Estimates, from a fitted model

For each compound: ML-estimated conduction-band effective mass [m₀]; ML-estimated enthalpy of formation [eV per atom]; ML-estimated highest phonon frequency [THz]; ML-estimated thermal conductivity λ [W/(m K)]; ML-estimated bulk modulus K [gigapascals]
LaSeBr: 1.2 -2.32 6.11 1.0 44.7
Sn0.24Pb0.76O: 0.41 -1.27 15.3 2.2 25.0
S0.73Se0.27: 0.9 0.00 13.3 1.9 10.4
Sr0.99La0.01SnO3: 0.38 -2.61 22.6 4.1 165
Mn7Cl16: 2.1 -1.55 8.77 2.5 22.9
Ca2GaAsO6: 0.49 -2.58 25.1 3.8 156
BeGeP2: 0.35 -0.36 18.1 56 93
ZrPCl: 0.70 -1.68 11.2 5.3 32.0
InSb1.9P0.1Ga: 0.024 -0.17 8.40 4.8 53
Cd1.2325Zn0.2175In1.1Sn0.45O4: 0.20 -1.71 19.7 3.8 159
Cs4GeSe4: 0.80 -1.22 8.18 0.50 14.5
Al5AgS8: 0.54 -1.22 15.5 2.3 52
FeGaNi0.94Si0.06O4: 4.5 -1.83 22.4 6.4 192
KBeSb: 0.45 -0.32 16.6 9 31.2
As2Ba3 (Ia-3): 0.35 -1.22 4.85 0.9 32.8
NaSrP: 0.30 -0.97 6.88 2.5 41.7
TlO: 0.56 -0.78 13.3 2.0 59
LaFe6BiS9: 9 -0.81 11.7 1.7 71
Cd1.15Y1.7Sn0.135Hf0.015O4: 0.47 -2.95 19.7 2.7 136